Estimated by a model fitted to DFT

{"compound": "cubic CsAu(110)/zircon-type ZrSiO4(100) interface", "method": "ML-estimated r2SCAN+rVV10", "work of separation per unit area [J/m²]": 0.7}
{"compound": "orthorhombic BaH2(001)/cubic BaZrO3(100) interface", "method": "ML-estimated r2SCAN+rVV10", "work of separation per unit area [J/m²]": 1.2}
{"compound": "tetragonal Nb3Si2(100)/cubic BAs(110) interface", "method": "ML-estimated r2SCAN+rVV10", "remark": "this method failed a lab check: work of separation", "work of separation per unit area [J/m²]": 2.4}
{"compound": "hexagonal Nb2AlC(0001)/kagome CoSn(10-10) interface", "method": "ML-estimated r2SCAN+rVV10", "work of separation per unit area [J/m²]": 4.5}